Properties predicted by machine learning for real and hypothetical materials.

Task: estimate the ML-HSE06 result for SnAg$_{2}$SrSe$_{4}$ [No. 81].
Answer: predicted band gap 0.80 eV

Q: What does an ML model of an optimally tuned hybrid with spin-orbit coupling give for Sc$_{3}$K$_{3}$Ge$_{4}$O$_{14}$ [No. 15]?
A: The predicted band gap is 6.98 eV.